Estimates, from a fitted model

# ML-estimated tensile modulus [GPa]; ML-estimated bulk modulus [GPa]
Al₁.₇Ru₂.₃ | 279 212
Ta0.33Sn0.088Fe0.132Cu0.45 | 205 184
Pd₂TiZnSb₂ | 103 100
Ti₀.₂₈Zr₀.₇₂B₂ | 531 235
Cu₅Mn₂ | 131 109
Cu₂FeGa | 128 131
Ni₂TbN₂ | 252 172
CuBiTe0.63Se0.37O | 66 76
HoMn6P6 | 218 122
RhSi₂ | 135 183
Zn₄SiN₄ | 218 175
NbC₀.₇₃₉₅Ru₀.₁₃₀₅ | 349 262
V₄Ti₆O₇N₃ | 278 205
VHo₃O₇ | 181 143
Zn₂As₂S₇ | 40.1 24.4
V0.61Mo0.39N0.55 | 402 295
Sr₂PN₃ | 131 105
In₀.₈₈Co₀.₁₂ (Fm3̄m) | 42.4 55
Y₀.₀₁Mg₂.₉₉Bi₀.₁₁Sb₁.₈₉ | 39.4 39.8
Ba₀.₉₂Ni₄Sb₈.₄Sn₃.₆ | 109 78
Pb₀.₉₈Yb₀.₀₂O₁.₉₆₈ | 120 147
In₀.₀₅Ga₀.₉₅N₀.₉₈ | 268 194
Ti₀.₄₉W₀.₅₁C (Fm3̄m) | 520 331
Sc₂Ge₂O₇ | 185 159